crystal	symmetry	case	functional	result
monoclinic C4H12AgCsN2O8S4	C2/c	-	ML-r2SCAN+rVV10	shear modulus 8.1 GPa
rhombohedral BGa15O32Zn8	R-3m	(10-14) facet, from the bulk band edges	ML-r2SCAN	ionization potential 6.99 eV